ML estimates for possibly hypothetical materials (not simulated directly):

ML-r2SCAN+rVV10 run on hexagonal YSi2(10-10)/cubic Nb3Al2C(100) (remark: this method failed a lab check) finished: W_sep = 3.33 J m-2